Neural-network predictions for known or invented materials.

We ran ML-r2SCAN with HSE06's shift on amorphous Si49Te29Sb22 (remark: a learned potential made the glass; this method failed a lab check) and found that its estimated Tauc gap energy ET is 0.7 eV.

We ran ML-HSE06 on SrAs4Cu4O15 in Cmcm and found that its ΔEf is -1.3 eV atom⁻¹.

When Zn4Rh3Al2 in I4mm is calculated with ML-r²SCAN, the ΔEf is -0.6 eV atom⁻¹.

We ran ML-r2SCAN+U and HSE06 on TiTaF7 in I4/mmm and found that its high-frequency dielectric constant is 2.4.

When amorphous La0.44Zr0.35Al0.21O1.24N0.29 is calculated with ML-r2SCAN+rVV10 (remark: a learned potential made the glass), the modulus of elasticity in tension is 102 GPa.

When Y3Pd in contact with a-SiO2 is calculated with ML-r²SCAN (remark: a learned potential made the glass), the unrelaxed interfacial separation energy per unit area is 3.3 J/m2.

We ran ML-r²SCAN on Ba9SrMgPb3N3 in I4/mmm and found that its compression modulus is 31 GPa.

We ran ML-HSE06 on the Y2Ta4Zn2GaN11(100) surface in P-1 (from the bulk band edges) and found that its ionization energy is 5.1 eV.

We ran ML-DD-RSH-CAM on interstitial Rb in Rb2TiSi6O15 in P4/mnc (remark: further charges may be stable) and found that its (0/+) thermodynamic transition level above the valence band edge is 6.8 eV.

When HfGeTe4 in Cmc21 is calculated with ML-r2SCAN+rVV10 (remark: without LO-TO splitting), the ω_max(Γ) is 226 cm^-1.

When Ni3Ir in contact with a-ZrO2 is calculated with ML-r²SCAN (remark: a learned potential made the glass), the unrelaxed interfacial separation energy per unit area is 2.1 J/m2.

When P2S5 in Fdd2 (at a temperature of 300 K) is calculated with ML-r2SCAN+rVV10, the isotopically pure lattice thermal conductivity is 1.0 W/mK.

We ran ML-r²SCAN on Na2BaNiH8 in P-3m1 and found that its effective hole mass is 0.8 m0.

We ran ML-vdW-DF-cx on Ba4Au3Re5 in R3 and found that its estimated bandgap energy is 0.0 eV.

When a Cl substitutional on O in BiNbO4 in I41/a is calculated with ML-HSE06 (remark: further charges may be stable), the (0/+) thermodynamic transition level above the valence band edge is 3.2 eV.

When ScCuSb2 in P2/m is calculated with ML-r²SCAN, the direction-averaged coefficient of linear thermal expansion (CLTE) at 300 K is 16 ppm/°C.

We ran ML-r²SCAN on K2CdFe(CN)6 in Fm-3m and found that its electron effective mass is 3 m0.

When TaNi2Pd in P4/nmm is calculated with ML-r²SCAN, the free-carrier plasma frequency is 3.9 eV.

We ran ML-r²SCAN on BaInSn in P63/mmc and found that its ΔEf is -0.7 eV atom⁻¹.

When Sr0.5Pb0.5SnO3/PbZr0.5Ti0.5O3 on LaGa0.25Sc0.75O3(001) is calculated with an ML model of a dielectric-dependent hybrid + SOC (remark: this method failed a lab check), the barrier height for holes going from Sr0.5Pb0.5SnO3 to PbZr0.5Ti0.5O3 is -0.4 eV.

When amorphous Fe74Zn11Te10Nb5 oxide is calculated with ML-r2SCAN with HSE06's shift (remark: a learned potential made the glass; this method failed a lab check), the estimated Tauc gap energy ET is 3.8 eV.

When Cr28SnGe3 in C2/m is calculated with ML-r²SCAN, the ΔEf is 0.0 eV atom⁻¹.

We ran ML-r2SCAN with HSE06 band edges on the RuSb/β-Ga2O3(001) metal-semiconductor junction (remark: this method failed a lab check) and found that its electron Schottky barrier is 1.0 eV.

When amorphous Al2O3-Ga2O3-SrO (molar ratio 57.5:31.1:11.3) is calculated with an ML model of a learned potential, the density ρ is 3.5 g/cm3.